# Surrogate-model predictions for known or invented materials

Hf-Zr-Te-O glass (cation ratio Hf:Zr:Te = 53:27:20) by ML-r²SCAN (remark: a learned potential made the glass) -> static dielectric constant 19.2
szmikite (MnSO4·H2O) by ML-r2SCAN+U and HSE06 -> static dielectric constant 7.0
S-Se-Ga-Si glass (15 at.% Se, 9 at.% Ga and 6 at.% Si, balance S) by ML-r2SCAN+D3 (remark: a learned potential made the glass) -> predicted gap without tail states 1.83 eV
Ba3In on amorphous Al2O3 by ML-r²SCAN (remark: a learned potential made the glass; this method failed a lab check) -> effective work function 3.23 eV
Ir2CaCo in P4/mmm, No. 123, (001) face by ML-PBEsol -> work function 1.93 eV
ErGa2 contact to GaN(10-10) by ML-r²SCAN -> interface energy 0.79 J/m²
Si3Nb2S7 in I4/mmm by ML-r2SCAN+rVV10 -> shear modulus 32.3 GPa
CsCdGa3 in I4mm, No. 107, (105) face by ML-r2SCAN+rVV10 -> surface energy 0.60 J/m2
YTmTa2Bi4O14 in P1, No. 1 by ML-r²SCAN -> bulk modulus 95 GPa
K2P2TeO8 in P4bm, No. 100 by ML-r²SCAN -> electron effective mass 2.00 m_e
C15H10N2O2S in Cc, No. 9, (11-1) face by ML-r²SCAN -> ionization potential 5.49 eV
Cs2ReI6 in P2_1, No. 4 by ML-r2SCAN+rVV10 -> electron effective mass 3.5 m_e
CaNi5Ge3 in P4/mbm, No. 127 by ML-r²SCAN -> resistivity at 300 K 30.0 μΩ cm
tetragonal MgSiAs2(101) grown on cubic SnF3(100) by ML-r2SCAN+rVV10 with HSE06 band edges -> valence offset (film less substrate) 2.39 eV
MnFeCo2 in Imm2, No. 44, (100) face by ML-r²SCAN -> surface energy 2.44 J/m2
1L HfS2/Y(10-10) interface by ML-r2SCAN+rVV10 with HSE06 band edges (remark: this method failed a lab check) -> electron barrier 0.38 eV
Ca2Ti2Si8Ni4Ag in P4/nmm, No. 129 by ML-r²SCAN -> bulk modulus 121 GPa
Fe6NiPd in Cmmm, No. 65 by ML-r²SCAN -> formation energy -0.02 eV/atom
cubic pyrochlore Ca2Ta2O7(110)/trigonal SrMg2As2(10-11) stack by ML-r2SCAN+rVV10 (remark: this method failed a lab check) -> work of separation 0.82 J/m²
spinel ZnAl2S4, magnesium at the aluminum position, Δμ at the growth limit of lowest defect ΔHf by ML-r2SCAN with HSE06 band edges (remark: further charges may be stable) -> formation energy with Fermi level in mid gap 0.18 eV
Na4CdFe2SnO8 in Cc, No. 9, (101) face by ML-r²SCAN -> surface energy 0.84 J/m2
Co3RhSb4 in P2/m, No. 10 by ML-r²SCAN -> predicted band gap 0.00 eV
Mo3Ge contact to AlN(000-1) by ML-r²SCAN -> interface energy 2.55 J/m²
MgBeZnHg7Se10 in F-43m, No. 216, (110) face, from the bulk band edges by ML-r2SCAN+rVV10 -> ionization potential 5.65 eV
silicon magnesium oxide glass (Mg/(Si+Mg) = 0.3) by ML-r²SCAN (remark: a learned potential made the glass) -> static dielectric constant 5.50
Na2AlRhO4 in P6_3/mmc, No. 194 by ML-r²SCAN -> bulk modulus 147 GPa
SiAlCaON glass (21.1 at.% Si, 15.7 at.% Al, 8.1 at.% Ca, 17.1 at.% O and 38 at.% N) by ML-r2SCAN+rVV10 (remark: a learned potential made the glass) -> Young's modulus 169 GPa
LaAlON glass (28.9 at.% La, 13 at.% Al, 48.8 at.% O and 9.3 at.% N) by ML-r2SCAN+rVV10 (remark: a learned potential made the glass) -> Young's modulus 86 GPa
CaB2O6 in Pmn2_1, No. 31 by ML-HSE06 -> predicted band gap 5.94 eV
Sb3Te3W4 in P-31c, No. 163, (10-10) face by ML-r²SCAN -> work function 4.58 eV
YbRh2P2 in P-3m1, No. 164 by ML-r²SCAN -> bulk modulus 143 GPa
Pb(TeO3)2 in P21/c by ML-r2SCAN+rVV10 -> predicted band gap 2.32 eV